# Neural-network predictions for possibly hypothetical materials (not simulated directly)

| Compound | Symmetry | System | Method | Remark | Result |
|---|---|---|---|---|---|
| monoclinic K2Sr5Th2CdSe11 | #12 | Cd antisite on the Se site | ML-DFT-HSE06 | further charges may be stable | transition level above valence band (0/-1) 2.59 eV |
| monoclinic BeRe2O8 | #12 | (100) facet, from the bulk band edges | ML-DFT-r2SCAN | - | ionization energy 9.01 eV |